Task: estimate the ML-r²SCAN result for a ZrZn contact on GaSb (100).
Answer: interfacial energy per unit area (γ_int) 0.24 J/m²

Q: What does ML-r²SCAN give for a HfGe contact on BAs (110)?
A: The interfacial energy per unit area (γ_int) is 0.83 J/m².

Task: estimate the ML-r²SCAN result for a La₂Ni₃ contact on AlGaN₂ (0001).
Answer: interfacial energy per unit area (γ_int) 0.30 J/m²

Task: estimate the ML-r²SCAN result for a ZrB₂ contact on ZnSe (001).
Answer: interfacial energy per unit area (γ_int) 0.95 J/m²

Task: estimate the ML-r²SCAN result for a V contact on ZnO (0001̄).
Answer: interfacial energy per unit area (γ_int) -2.80 J/m²

Q: What does ML-r²SCAN give for a ScSe contact on diamond (111)?
A: The interfacial energy per unit area (γ_int) is 2.73 J/m².

Q: What does ML-r²SCAN give for WB2 on InGaAs2(001)?
A: The interfacial energy per unit area (γ_int) is 1.84 J/m².

Task: estimate the ML-r²SCAN result for a TiPt₈ contact on Ga₂AsSb (110).
Answer: interfacial energy per unit area (γ_int) -0.12 J/m²

Q: What does ML-r²SCAN give for a PdGa contact on InAlAs₂ (110)?
A: The interfacial energy per unit area (γ_int) is 0.84 J/m².

Q: What does ML-r²SCAN give for TaNi2 on AlGaSb2(110)?
A: The interfacial energy per unit area (γ_int) is 0.74 J/m².

Q: What does ML-r²SCAN give for an IrSn₂ contact on ZnS (001)?
A: The interfacial energy per unit area (γ_int) is 1.08 J/m².

Q: What does ML-r²SCAN give for a NbNi₃ contact on Si (100), with segregated As?
A: The interfacial energy per unit area (γ_int) is 0.24 J/m².